Properties predicted by machine learning for possibly hypothetical materials (not calculations).

NiCu (space group P4/nmm), (001) surface
functional: ML-DFT-r2SCAN
surface energy: 1.85 J/m²

amorphous Nb74Hf14Al12 oxide
functional: ML-r²SCAN+rVV10
remark: a learned potential made the glass
formation energy: -3.00 eV/atom

melt-quenched amorphous 51.7TiO2-14.9Ta2O5-19.5ZrO2-13.8HfO2 (mol%)
functional: ML-r²SCAN+rVV10
remark: a learned potential made the glass
formation energy: -3.32 eV/atom

Ta3BeB3C (space group P3m1)
functional: ML-DFT-r2SCAN
shear modulus: 231 GPa

CaMnO3 (calcium manganate) (space group R-3m), (10-11) facet, from the bulk band edges
functional: ML-r²SCAN+U
ionization energy: 5.62 eV

Zn6AuPd2 (space group P-62m), (30-31) facet
functional: ML-DFT-r2SCAN
work function: 4.45 eV

F-43m BAs(111)B on Pnnm FeSe2(101)
functional: ML-r²SCAN+rVV10 with HSE06 band edges
valence offset (film less substrate): 0.58 eV

Ti3B2In (space group P4/mmm)
functional: ML-DFT-r2SCAN
bulk modulus: 146 GPa

BCdPO (space group R-3m)
functional: ML-DFT-r2SCAN
mean lattice thermal conductivity with one isotope of each element at 300 K by the Boltzmann equation in r2SCAN: 5.7 W/(m K)

Y3ScZnCu3BIr6 (space group P42/nnm)
functional: ML-DFT-r2SCAN
bulk modulus: 172 GPa

O-doped Co at 650 K
functional: ML-DFT-r2SCAN
free energy of segregation to grain boundaries: -1.02 eV

Ru(10-11) contact to monolayer WSSe (S side down)
functional: ML-r²SCAN+rVV10 with HSE06 band edges
remark: this method failed a lab check
electron barrier: 0.74 eV

Cd3TlCl7 (space group C2/m)
functional: ML-r²SCAN+rVV10
estimated band gap: 3.63 eV

Ir3Lu2Ge (space group R-3m), (21-31) facet
functional: ML-DFT-r2SCAN
work function: 3.82 eV

ErOs2Ge2 (space group I4/mmm)
functional: ML-DFT-r2SCAN
phonon-limited resistivity at 300 K: 26.1 μΩ cm

ZnAlGeO6 (space group P4_2nm)
functional: ML-r²SCAN+U
formation energy: -1.77 eV per atom